Machine-learning estimates, not calculations

monoclinic HfO2, one Mg atom in place of a host Hf atom adjacent to an interstitial O atom; ML-HSE06; Fermi-level-dependent binding energy at mid-gap -0.13 eV